Calculated results with some random noise added

polar orthorhombic HfO2, Sc-on-Hf substitution next to a vacancy on the O sublattice by approximate HSE06 → energy released by the reaction Sc_Hf(-1) + v_O(0) → Sc_Hf–v_O(-1) -0.01 eV
monoclinic ZrO2 [P21/c], F at an interstitial site with Si substituting for Zr as its nearest neighbour by approximate HSE06 (remark: some electrons of Si_Zr–F_i(-3) may be the host's own; Si_Zr–F_i can rearrange into a lower defect; some electrons of Si_Zr(-2) may be the host's own; F_i can rearrange into a lower defect) → energy released by the reaction Si_Zr(-2) + F_i(-1) → Si_Zr–F_i(-3) -0.04 eV
InGaZnO4 [P2/m], N at a site normally held by O directly beside Sn on the In sublattice, an ordered alloy by approximate HSE06 (remark: N_O–Sn_In(+5) may not be converged) → transition level for +5/+1 relative to the VBM 1.31 eV
corundum (Al2O3), O atom at an interstitial site beside C replacing an Al atom by approximate HSE06 (remark: the host may rearrange around C_Al–O_i(+3)) → complex binding energy for total charge +3 1.02 eV